Task: estimate the ML-DFT-r2SCAN result for non-crystalline germanium-antimony-selenium-sulfur (11 at.% Ge, 43 at.% Sb, 43 at.% Se and 3 at.% S) (remark: a learned potential made the glass).
Answer: static dielectric constant 26.1

Task: estimate the ML-DFT-r2SCAN result for non-crystalline Hf18.9Lu12.7Si4.7O57.9N5.7 (remark: a learned potential made the glass).
Answer: static dielectric constant 16.3

Task: estimate the ML-DFT-r2SCAN result for amorphous Ge53La19Ta28 (remark: a learned potential made the glass).
Answer: static dielectric constant 20.3

Task: estimate the ML-DFT-r2SCAN result for non-crystalline Sn21.4Si8.8In3.7O66 (remark: a learned potential made the glass).
Answer: static dielectric constant 11.7

Q: What does ML-DFT-r2SCAN give for non-crystalline SiN:H (39 at.% Si, 42 at.% N and 19 at.% H, 2.355 g/cc) (remark: a learned potential made the glass)?
A: The static dielectric constant is 6.89.

Task: estimate the ML-DFT-r2SCAN result for non-crystalline SiC:H (32 at.% Si, 43 at.% C and 25 at.% H, 1.914 g/cc) (remark: a learned potential made the glass).
Answer: static dielectric constant 6.93

Task: estimate the ML-DFT-r2SCAN result for amorphous In54Ti19B18Si9 oxide (remark: a learned potential made the glass).
Answer: static dielectric constant 14.3

Q: What does ML-DFT-r2SCAN give for non-crystalline Sn14.7Zn11.7Hf9In2.3O62.4 (remark: a learned potential made the glass)?
A: The static dielectric constant is 15.9.

Q: What does ML-DFT-r2SCAN give for non-crystalline Lu29.4Ge8.8O61.8 (remark: a learned potential made the glass)?
A: The static dielectric constant is 13.9.

Task: estimate the ML-DFT-r2SCAN result for amorphous Sn75P15Nb10 oxide (remark: a learned potential made the glass).
Answer: static dielectric constant 13.4

Task: estimate the ML-DFT-r2SCAN result for amorphous Si83Sr10Al7 oxide (remark: a learned potential made the glass).
Answer: static dielectric constant 5.03

Q: What does ML-DFT-r2SCAN give for non-crystalline Zn42.1Al6.3O51.6 (remark: a learned potential made the glass)?
A: The static dielectric constant is 11.5.

Task: estimate the ML-DFT-r2SCAN result for non-crystalline Nb20.9Ti9O70.1 (remark: a learned potential made the glass).
Answer: static dielectric constant 26.5

Task: estimate the ML-DFT-r2SCAN result for non-crystalline Ba20.3Hf12.5Ta6.2O60.9 (remark: a learned potential made the glass).
Answer: static dielectric constant 14.9

Q: What does ML-DFT-r2SCAN give for non-crystalline Zr17.3Ti16O66.7 (remark: a learned potential made the glass)?
A: The static dielectric constant is 26.6.

Q: What does ML-DFT-r2SCAN give for non-crystalline Zn32.1Y11.3Mg3.8O52.8 (remark: a learned potential made the glass)?
A: The static dielectric constant is 14.1.